Surrogate-model predictions

| Formula | Space group | System | Functional | Remark | Result |
|---|---|---|---|---|---|
| zinc-blende gallium antimonide | - | Cl<sub>Sb</sub>-H<sub>i</sub> complex | ML-estimated hybrid DFT (HSE06) | shallow levels aren't counted | transition level ε(+1/-1) measured down from the CBM 0.08 eV |
| baddeleyite (zirconia) | - | Li<sub>Zr</sub>-Fe<sub>i</sub> complex | ML-estimated hybrid DFT (HSE06) | shallow levels aren't counted | transition level ε(-1/-2) measured down from the CBM 2.01 eV |
| wurtzite GaN | P63mc | O on N's site next to interstitial O | ML-estimated hybrid DFT (HSE06) | shallow levels aren't counted | transition level ε(+1/-1) measured down from the CBM 1.49 eV |
| w-aluminum nitride | - | Mn<sub>Al</sub>-N<sub>i</sub> complex | estimated hybrid DFT (HSE06) | shallow levels aren't counted | donor ionization energy (+1/0) 3.97 eV |
| alpha-calcium fluoride | - | O<sub>F</sub>-S<sub>F</sub> complex | ML-estimated hybrid DFT (HSE06) | shallow levels aren't counted | transition level ε(0/-1) measured down from the CBM 4.28 eV |
| cubic diamond (carbon) | - | Be<sub>C</sub>-In<sub>C</sub> complex | ML-predicted hybrid DFT (HSE06) | shallow levels aren't counted | transition level ε(0/-1) measured down from the CBM 3 eV |
| orthorhombic hafnium oxide (HfO<sub>2</sub>) | Pca2<sub>1</sub>, #29 | C<sub>O</sub>-Lu<sub>Hf</sub> complex | surrogate hybrid DFT (HSE06) | shallow levels aren't counted | donor ionization energy (+1/0) 2.91 eV |
| Si2N2O | Cmc21 | F on O's site next to W on Si's site | surrogate hybrid DFT (HSE06) | shallow levels aren't counted | transition level ε(-1/-2) measured down from the CBM 0.54 eV |
| MgO | Fm-3m | Ga on Mg's site next to P on O's site | ML-hybrid DFT (HSE06) | shallow levels aren't counted | donor ionization energy (+1/0) 4.41 eV |
| 4H-SiC | P63mc | Au on Si's site next to interstitial F | ML-hybrid DFT (HSE06) | shallow levels aren't counted | transition level ε(-1/-2) measured down from the CBM 1.51 eV |
| molybdenite (molybdenum disulfide) | P6<sub>3</sub>/mmc, #194 | Fe<sub>Mo</sub>-Mg<sub>Mo</sub> complex | ML-hybrid DFT (HSE06) | shallow levels aren't counted | transition level ε(-1/-2) measured down from the CBM 0.74 eV |
| A-type lanthanum oxide | - | Sn<sub>La</sub>-Sn<sub>La</sub> complex | ML-predicted hybrid DFT (HSE06) | shallow levels aren't counted | transition level ε(0/-2) measured down from the CBM 1.58 eV |
| monoclinic IGZO (InGaZnO<sub>4</sub>) | P2/m, #10 | V<sub>In</sub>-V<sub>In</sub> complex, modeled as an ordered alloy | surrogate hybrid DFT (HSE06) | shallow levels aren't counted | transition level ε(-2/-3) measured down from the CBM 1.15 eV |
| theta-Al2O3 | C2/m | S on O's site next to interstitial Cu | ML-estimated hybrid DFT (HSE06) | shallow levels aren't counted | transition level ε(+1/-1) measured down from the CBM 0.7 eV |
| tungstenite (tungsten disulfide) | P6<sub>3</sub>/mmc, #194 | substitutional Si impurity at the W site complexed with a vanadium interstitial defect | surrogate hybrid DFT (HSE06) | shallow levels aren't counted | donor ionization energy (+1/0) 1.47 eV |
| alpha-quartz SiO2 | P3221 | O on Si's site next to P on O's site | ML-estimated hybrid DFT (HSE06) | shallow levels aren't counted | donor ionization energy (+1/0) 4.34 eV |
| rutile titanium dioxide | - | Sn<sub>Ti</sub>-Co<sub>i</sub> complex | ML-estimated hybrid DFT (HSE06) | shallow levels aren't counted | donor ionization energy (+1/0) 0.27 eV |
| zinc-blende gallium phosphide | F-43m, #216 | C<sub>Ga</sub>-Na<sub>Ga</sub> complex | ML-hybrid DFT (HSE06) | shallow levels aren't counted | transition level ε(-1/-2) measured down from the CBM 0.01 eV |
| quartz-type germanium dioxide | - | In<sub>Ge</sub>-Ti<sub>Ge</sub> complex | ML-estimated hybrid DFT (HSE06) | shallow levels aren't counted | donor ionization energy (+1/0) 4.83 eV |
| monoclinic gallium oxide | - | K<sub>Ga</sub>-Li<sub>i</sub> complex | ML-hybrid DFT (HSE06) | shallow levels aren't counted | transition level ε(0/-1) measured down from the CBM 3 eV |
| zinc-blende InP | F-43m | Ga on P's site next to a vacancy of In | estimated hybrid DFT (HSE06) | shallow levels aren't counted | transition level ε(+3/+2) measured down from the CBM 1.28 eV |
| monoclinic HZO (HfZrO<sub>4</sub>) | Pc, #7 | Be<sub>Hf</sub>-Mg<sub>Hf</sub> complex, modeled as an ordered alloy | ML-hybrid DFT (HSE06) | shallow levels aren't counted | transition level ε(-1/-2) measured down from the CBM 4.05 eV |
| zinc-blende ZnS | F-43m, #216 | Al<sub>Zn</sub>-As<sub>S</sub> complex | ML-hybrid DFT (HSE06) | shallow levels aren't counted | donor ionization energy (+1/0) 3.05 eV |
| beta-Si3N4 | P63/m | Na on Si's site next to Ta on Si's site | ML-hybrid DFT (HSE06) | shallow levels aren't counted | transition level ε(0/-1) measured down from the CBM 4.03 eV |
| bixbyite indium oxide | Ia-3, #206 | Ca<sub>In</sub>-F<sub>i</sub> complex | ML-estimated hybrid DFT (HSE06) | shallow levels aren't counted | transition level ε(-1/-2) measured down from the CBM 1.04 eV |
| wurtzite ZnO | P63mc | C on O's site next to N on O's site | ML-hybrid DFT (HSE06) | shallow levels aren't counted | transition level ε(+1/-1) measured down from the CBM 0.57 eV |